Surrogate-model predictions for known or invented materials (not simulated directly).

[ML-r²SCAN] C₁₉H₁₈Te (C2, no. 5): r2SCAN band gap without spin-orbit coupling = 2.9 eV